Cu2Be13Te14 [P-421c], H at an interstitial site (H_i) | an ML model of the study of a defect (r2SCAN, against HSE06's band edges) (remark: further charges may be stable) | defect formation energy (DFE) with EF at the center of the band gap, under defect-favoring growth conditions: 1.24 eV
SrSiO3 [R-3c], Na at an interstitial site (Na_i) | an ML model of the study of a defect (r2SCAN, against HSE06's band edges, with one trapped carrier's self-interaction removed) (remark: further charges may be stable) | defect formation energy (DFE) with EF at the center of the band gap, under defect-favoring growth conditions: 3.14 eV